At the ML-r2SCAN+rVV10 level, single-layer MoSe2 contacted by NbS2 shows a unrelaxed work of separation of 0.36 J/m². At the ML-HSE06 level, Al on Si's site in GeSi (space group F-43m) (remark: further charges may be stable) shows a transition level above valence band (0/-1) of 0.04 eV. At the ML-r2SCAN level, a (001)-oriented PdAg surface (space group No. 123) shows a surface energy of 1.45 J/m2. At the ML-HSE06+SOC level, In0.0625Al0.5Ga0.4375As0.875P0.125/Al0.9375Ga0.0625As (substrate: GaAs(001)) (remark: this method failed a lab check) shows a hole barrier from the first layer into the second of 0.22 eV. At the ML-r2SCAN level, FeRuP4 (space group P2/m) shows a shear modulus of 157 GPa. According to ML-r2SCAN, La6IrO12 (space group No. 148) has a predicted band gap of 1.13 eV. At the ML-r2SCAN+rVV10 level, a film of Pt (100) (Fm-3m) on BaAgP (0001) (P63/mmc) (remark: this method failed a lab check) shows a work of separation of 1.89 J/m². At the ML-r2SCAN level, NaZn2Ag3F10 (space group No. 44) shows a shear modulus of 19.7 GPa. At the ML-r2SCAN+rVV10 level, glassy Ge39S36Sb25 (remark: a learned potential made the glass) shows a Young's modulus of 36.6 GPa. According to ML-r2SCAN+rVV10, glassy Ge46S25Se15Te14 (remark: a learned potential made the glass) has a density of 4.39 g/cm³. According to ML-RPBE, a (001)-oriented Fe3Pt4 surface (space group No. 139) has an adsorption energy of H by RPBE of -0.15 eV. According to ML-r2SCAN, the point defect V_N (q = 0) in Ca2NpN3 (space group No. 12) (nitrogen-rich environment) has a formation energy of 2.83 eV. According to ML-r2SCAN+rVV10, a film of ThNi2 (10-11) (P6/mmm) on Ba2HfS4 (001) (I4/mmm), fit 2 (remark: this method failed a lab check) has a work of separation of 1.24 J/m². At the ML-r2SCAN+rVV10 with HSE06 band edges level, the CsBr (110) (Pm-3m)/SrTiO3 (110) (Pm-3m) interface shows a valence offset (film less substrate) of -0.17 eV. At the ML-r2SCAN level, the ZnTe (110)–Sc3Si5 interface shows an interface energy of 0.26 J/m². According to ML-r2SCAN, W-doped Pt at 550 K has a free energy of segregation to grain boundaries of -0.04 eV.